# Surrogate-model predictions for known or invented materials (not simulated directly)

CrP2 (chromium diphosphide) (C2/m); ML-r²SCAN; maximum plasma frequency: 2.8 eV
Ta6Cr7Bi3S33 (C2/c); ML-r²SCAN+rVV10; maximum plasma frequency: 1.4 eV
Rh6Mn5In (Immm); ML-r²SCAN; maximum plasma frequency: 3.8 eV
delta-Ni3Sb; ML-r²SCAN; maximum plasma frequency: 5.6 eV
La4Al10Ga3Ge3 (C2/m); ML-r²SCAN; maximum plasma frequency: 3.8 eV
La3Mg3CoNiPd (Imm2); ML-r²SCAN; maximum plasma frequency: 3.1 eV
SrBi3BPd6Rh (I4/mmm); ML-r²SCAN; maximum plasma frequency: 4.0 eV
AlGa2As4 (Cmmm); ML-r²SCAN; maximum plasma frequency: 5.8 eV
Pb6Sn2Sb (C2/c); ML-r²SCAN; maximum plasma frequency: 4.5 eV
YSc2WZn4 (R3m); ML-r²SCAN; maximum plasma frequency: 3.0 eV
AlPRu3Rh4 (P321); ML-r²SCAN; maximum plasma frequency: 3.5 eV
MgRhIn14 (P4/mmm); ML-r²SCAN; maximum plasma frequency: 6.5 eV